Machine-learning estimates, not calculations

At the ML-estimated r2SCAN+rVV10 level, Fd-3m LiGa(111) on R-3m KErS2(10-11) (remark: this method failed a lab check: work of separation) shows an interface separation energy of 0.73 J m⁻². At the ML-estimated r2SCAN+rVV10 level, cubic CuI(100) with a monoclinic ZrTe3(001) overlayer (remark: this method failed a lab check: work of separation) shows an interface separation energy of 0.31 J m⁻². According to ML-estimated r2SCAN+rVV10, delafossite CuCrO2(1-102) with a CsCl-type TmTl(100) overlayer (remark: this method failed a lab check: work of separation) has an interface separation energy of 2.51 J m⁻². According to ML-estimated r2SCAN+rVV10, trigonal Sm2O2S(01-11) with a B2 TbMg(100) overlayer (remark: this method failed a lab check: work of separation) has an interface separation energy of 1.95 J m⁻². At the ML-estimated r2SCAN+rVV10 level, tetragonal V5Si3(100) with an α-V3S(110) overlayer shows an interface separation energy of 4.42 J m⁻². At the ML-estimated r2SCAN+rVV10 level, tetragonal Co2B(110) with a tetragonal Nb4N5(100) overlayer shows an interface separation energy of 4.02 J m⁻². At the ML-estimated r2SCAN+rVV10 level, CsCl-type HoHg(100) with an AlB2-type YSi2(10-11) overlayer shows an interface separation energy of 2.35 J m⁻². At the ML-estimated r2SCAN+rVV10 level, trigonal Sm2O2Se(01-11) with a tetragonal TlInSe2(110) overlayer shows an interface separation energy of 0.47 J m⁻². At the ML-estimated r2SCAN+rVV10 level, an Y(0001)/C40-type TaSi2(0001) stack (remark: this method has passed no lab check, and failed one on pairs that react) shows a work of interfacial separation per unit area of 3.36 J m⁻². At the ML-estimated r2SCAN+rVV10 level, hexagonal TaSi2(10-11) with an orthorhombic ZrTe5(010) overlayer shows an interface separation energy of 0.96 J m⁻². According to ML-estimated r2SCAN+rVV10, cubic Si(100) with an orthorhombic Ir2Si(100) overlayer (remark: this method failed a lab check: work of separation) has an interface separation energy of 4.3 J m⁻². According to ML-estimated r2SCAN+rVV10, TiN(001) on Ta-ended TaN(10−11) (tungsten carbide structure) (remark: this method has passed no lab check, and failed one on pairs that react) has a work of interfacial separation per unit area of 2.73 J m⁻². At the ML-estimated r2SCAN+rVV10 level, cubic NaCl(100) with a hexagonal Zr3Al3C5(0001) overlayer (remark: this method failed a lab check: work of separation) shows an interface separation energy of 0.42 J m⁻². At the ML-estimated r2SCAN+rVV10 level, tetragonal CoGa3(111) with a rhombohedral HgIn(11-20) overlayer shows an interface separation energy of 1.54 J m⁻². According to ML-estimated r2SCAN+rVV10, marcasite-type NiSb2(010) with an α2-Ti3Al(0001) overlayer has an interface separation energy of 2.48 J m⁻². At the ML-estimated r2SCAN+rVV10 level, hexagonal MoSe2(0001) with a rhombohedral MoS2(0001) overlayer shows an interface separation energy of 0.35 J m⁻². According to ML-estimated r2SCAN+rVV10, P4/nmm TaMoN(001) on P63/mmc Hf(10-11) has an interface separation energy of 3.28 J m⁻². According to ML-estimated r2SCAN+rVV10, β-BeO2H2(011) with a CrB-type NiB(010) overlayer (remark: this method failed a lab check: work of separation) has an interface separation energy of 0.4 J m⁻². According to ML-estimated r2SCAN+rVV10, a Rh(001)/O-terminated delafossite-type PtCoO2(0001) stack (remark: this method has passed no lab check, and failed one on pairs that react) has a work of interfacial separation per unit area of 3.2 J m⁻². At the ML-estimated r2SCAN+rVV10 level, R-3m La2GeI2(0001) on P-3m1 La2O3(0001) shows an interface separation energy of 0.26 J m⁻². At the ML-estimated r2SCAN+rVV10 level, P4/mmm CoPt(001) on Fm-3m HfC(100) shows an interface separation energy of 3.22 J m⁻². According to ML-estimated r2SCAN+rVV10, Pm-3m TmIn3(100) on Fm-3m HfC(100) has an interface separation energy of 2.27 J m⁻². At the ML-estimated r2SCAN+rVV10 level, rhombohedral LaAlO3(10-14) with a C15 HfMo2(110) overlayer (remark: this method failed a lab check: work of separation) shows an interface separation energy of 2.45 J m⁻². At the ML-estimated r2SCAN+rVV10 level, orthorhombic antiperovskite Sr3SiO(001) with a cubic InP(110) overlayer shows an interface separation energy of 1.43 J m⁻². At the ML-estimated r2SCAN+rVV10 level, TiN(001) on Si-ended Mo5Si3(110) (W5Si3 structure) (remark: this method has passed no lab check, and failed one on pairs that react) shows a work of interfacial separation per unit area of 1.58 J m⁻². At the ML-estimated r2SCAN+rVV10 level, trigonal TiS2(0001) with a cubic CaSe(100) overlayer shows an interface separation energy of 0.41 J m⁻². At the ML-estimated r2SCAN+rVV10 level, B2 YAg(111) with a fcc Au(111) overlayer shows an interface separation energy of 3.21 J m⁻². At the ML-estimated r2SCAN+rVV10 level, rhombohedral AlF3(01-12) with a tetragonal HfSiS(001) overlayer (remark: this method failed a lab check: work of separation) shows an interface separation energy of 0.54 J m⁻². At the ML-estimated r2SCAN+rVV10 level, rhombohedral RbTmO2(10-14) with an orthorhombic Ti9Se2(100) overlayer (remark: this method failed a lab check: work of separation) shows an interface separation energy of 2 J m⁻². At the ML-estimated r2SCAN+rVV10 level, tetragonal LaCuOS(102) with a tetragonal MnAl(001) overlayer (remark: this method failed a lab check: work of separation) shows an interface separation energy of 1.79 J m⁻². At the ML-estimated r2SCAN+rVV10 level, Pnma Ni2Ge(100) on Pnma Sb2S3(100) (remark: this method failed a lab check: work of separation) shows an interface separation energy of 0.98 J m⁻². At the ML-estimated r2SCAN+rVV10 level, rhombohedral NiS(11-20) with a rhombohedral Ti5Al2C3(0001) overlayer shows an interface separation energy of 4.1 J m⁻².